Neither calculated nor measured, every value below is a machine-learned model's estimate of what the named method would find. Some random noise has been added.

For the incremental interstitial binding energy for interstitial Cr trapped by a vacancy whose nearest neighbours include two Bi in germanium (remark: all defects neutral), the ML-predicted HSE06 value is about 1.9 eV.
What does ML-predicted HSE06 give for the neutral binding energy (referenced to the two isolated neutral defects, positive if pairing is favoured) of interstitial Pt in the first coordination shell of substitutional Ba on the Ti site in TiO2 (P42/mnm)? about 4.47 eV.
Using ML-predicted r2SCAN+rVV10, we find that the relaxed film-substrate work of separation for the Cr(110)-on-WB(112) (α-MoB structure) interface carrying 1.3e15 atoms/cm² of Cl (remark: this method has passed no lab check, and failed one on pairs that react) is about 0.8 J/m2.
The short answer is that the ML-predicted r2SCAN+rVV10 separation energy per unit area (after relaxation, impurity kept on the side that minimizes the energy) for the Cu(001)/VSi-ended V3Si(001) (A15 structure) interface after the addition of an amount of H equivalent to 0.38 ML (remark: this method has passed no lab check, and failed one on pairs that react) is 3.0 J/m2.
The ML-predicted HSE06 functional places the neutral complex binding energy for P at a site normally held by Ge adjacent to Zn on the Ge sublattice in Ge (Fd-3m) at 1.8 eV.
According to ML-predicted HSE06, the attachment energy (one extra neutral interstitial joining a neutral cluster, positive if bound) for Ge (Fd-3m) containing the O_i defect attached to a monovacancy with one Se substituted in its first shell equals 1.54 eV.
ML-predicted HSE06 puts the defect-pair binding energy (all species neutral, positive for attraction) for a single Al vacancy and Mg substituting for Al in adjacent positions in the AlAs lattice at 0.53 eV.
The cumulative binding energy for the vacancy-centred BeMg2V cluster in Ge (Fd-3m) (remark: all defects neutral), according to ML-predicted HSE06, is 3.04 eV.
Using ML-predicted r2SCAN, we find that the bulk-to-interface transfer energy (dopant energy at the best interface site minus that in the semiconductor) for an interstitial Ni atom at the boundary between Si(110) and a film of NbGe2 (remark: an idealized interface) is -1.3 eV.
For the complex formed when the F interstitial joins a vacancy whose nearest neighbours include three Se in Ge (remark: all defects neutral), we find the ML-predicted HSE06 stepwise interstitial binding energy to be 1.9 eV.
ML-predicted HSE06 defect-pair binding energy (all species neutral, positive for attraction) for one Sn atom in place of a host Zn atom directly beside Ni on the Zn sublattice in wurtzite ZnO: 1.09 eV.
